Provenance: each value below was estimated by a machine-learned model emulating the named method, and none was calculated or measured. Some random noise has been added.

Question: For a Zn–Mn defect pair (Zn_{i}–Mn_{i}) in 3C-GaP, what is the complex binding energy for neutral pair from neutral constituents (energy released on pairing) in estimated HSE06? Answer: 1.4 eV.
Estimated HSE06 puts the association energy (energy released on pairing) for neutral defects for a Bi substitutional adjacent to a Ti substitutional in diamond cubic Si (Fd-3m) at 1.67 eV.
In this work, the association energy (neutral defects, > 0 is attractive) for a Pt-on-B substitution next to a F-on-As substitution in cubic BAs (F4̄3m, No. 216) at the estimated HSE06 level is about 2.74 eV.
Estimated r²SCAN | the Mo interstitial at the buried interface of AlN₀.₁₄O₁.₂₉-covered Si(001) (remark: an idealized interface; a learned potential made the glass) | best-site segregation energy | 0.3 eV
Estimated HSE06 predicts the binding energy (positive if they attract) (between neutral defects) for a vacancy–Ni defect pair (VW–NiW) in 2H-WS2 (#194) to be 0.09 eV.
The estimated r²SCAN prediction for the interfacial segregation energy of interstitial Li at the Ge(001) face beneath a layer of La₂O₃ (remark: an idealized interface; a learned potential made the glass) is -2.1 eV.
In the case of a single Ru interstitial at the interface of Si(001) with an overlayer of Zr₅Ge₃ (Mn5Si3 type) (remark: an idealized interface), the segregation energy (minimum dopant energy over interface sites minus its energy within the semiconductor) from estimated r²SCAN is about -2.75 eV.
Note that the estimated HSE06 E_bind for neutral defects (isolated defects minus complex) for the Re_In-Vac_In associate in CuAu-type In0.5Ga0.5As (an ordered alloy) is 0.40 eV.
The table lists the estimated r²SCAN solute segregation energy (energy with the dopant at its preferred interface site less that with it in the semiconductor) for the Mo₃Si/Ge(110) interface with one Te atom in place of a host Ge atom (remark: an idealized interface) as -2.73 eV.
Next is the Ta-Sc pair (Ta_In–Sc_i) in CuAu-type In0.5Ga0.5As (ordered arrangement of the alloy atoms), where estimated HSE06 puts the binding energy (positive if they attract) (between neutral defects) at 0.2 eV.
According to estimated HSE06, the vacancy-dopant cluster binding energy (amount by which the neutral cluster lies below all its isolated neutral parts) for the dopant-decorated vacancy GaAl2V in diamond cubic elemental silicon (Fd-3m, No. 227) equals 4.2 eV.
The predicted E$_{b}$ (neutral pair from neutral constituents, isolated defects minus complex) for an Ag–Cr defect pair (Ag$_{i}$–Cr$_{Ca}$) in fluorite CaF$_{2}$, using estimated HSE06, is 0.9 eV.
If estimated HSE06 is used for the Sr<sub>Ti</sub>–Zn<sub>Ti</sub> complex in anatase TiO<sub>2</sub>, the resulting binding energy (positive if they attract) (between neutral defects) is -0.26 eV.
The value we adopt for the estimated r²SCAN+rVV10 film-substrate work of separation (including relaxation, with the impurity remaining on the surface where it is more stable) of Ni(111) on WO₃(010) with 6.3 atoms/nm² of H where the two meet (remark: this method failed a lab check: a work of adhesion's change between two substrates) is 0.8 J m-2.
System: substitutional B at the interface that Ge(001) forms with SrSi (relaxed from COD 1538529) (remark: an idealized interface); functional: estimated r²SCAN; segregation energy (energy change on moving the dopant from inside the semiconductor to its most stable interface site): about -0.06 eV.
What does estimated HSE06 give for the pair binding energy for neutral pair from neutral constituents (> 0 is attractive) of the Co_i-Ni_Ge complex in germanium (Ge)? 1.5 eV.
The estimated r²SCAN work of separation (relaxed, with the impurity staying on whichever surface gives the lower energy) for Al₃Sc(111) on HfC(001) with O at 3/4 monolayer coverage where the two meet (remark: not checked against measurements) is about 0.4 J m-2.
System: the 1NN complex of Ge occupying one Te site with an extra Cl atom on the monolayer in 1L MoTe₂; functional: estimated HSE06; pair dissociation energy (energy needed to split the neutral pair into isolated neutral defects): 2.4 eV.
